{"formula": "(10-2)-oriented Ag12In6TaTe12 surface", "sg": "P2_1/m, #11", "xc": "an ML model of the study of adsorption in HSE06 (starting from r2SCAN's structures)", "adsorption energy E_ads of NH3 calculated with the HSE06 hybrid functional [eV]": -0.84}
{"formula": "non-crystalline TiO2-Al2O3 (molar ratio 79.5:20.5)", "xc": "ML-r2SCAN+rVV10", "remark": "a learned potential made the glass", "mass per unit volume [g/cm3]": 3.71}
{"formula": "Ba3O7Ti2", "sg": "Fmm2, #42", "case": "F_O", "xc": "ML-HSE06", "remark": "further charges may be stable", "(0/-) charge transition level above the VBM [eV]": 4.06}
{"formula": "K2Li2SSe", "sg": "P-1, #2", "case": "Ba_K", "xc": "ML-r2SCAN+rVV10 with HSE06 band edges", "remark": "further charges may be stable", "(+/0) charge transition level above the VBM [eV]": 3.52}
{"formula": "AtCl4K", "sg": "I4/mcm, #140", "xc": "ML-r2SCAN+rVV10", "effective mass of electrons [mₑ]": 1.10}
{"formula": "In0.6875Ga0.3125As0.3125P0.6875/In0.4375Ga0.5625P on GaP0.875Sb0.125(001)", "xc": "ML-HSE06+SOC", "remark": "this method failed a lab check", "band offset CBM(In0.4375Ga0.5625P) − CBM(In0.6875Ga0.3125As0.3125P0.6875) [eV]": 0.36}
{"formula": "C17H18O5", "sg": "C2", "xc": "ML-HSE06", "estimated band gap E_g [eV]": 4.29}
{"formula": "non-crystalline Te42Al32Se26", "xc": "ML-r2SCAN+rVV10", "remark": "a learned potential made the glass", "mass per unit volume [g/cm3]": 4.53}
{"formula": "junction between GaAs and GaP, (001) orientation, at the in-plane lattice constant of GaAs", "xc": "ML-HSE06+SOC", "remark": "this method failed a lab check", "band offset CBM(GaP) − CBM(GaAs) [eV]": 0.02}
{"formula": "CFe2GeTh", "sg": "Cmcm, #63", "xc": "ML-r2SCAN", "compression modulus [GPa]": 139}
{"formula": "junction between KTaO3 and SrHfO3, (001) orientation, at the in-plane lattice constant of Ba0.5Pb0.5TiO3", "xc": "an ML model of a dielectric-dependent hybrid+SOC", "remark": "this method failed a lab check", "band offset VBM(KTaO3) − VBM(SrHfO3) [eV]": 0.18}
{"formula": "As6S3Sb2Se9", "sg": "P6_3/m, #176", "xc": "ML-r2SCAN+D4", "estimated band gap E_g [eV]": 1.42}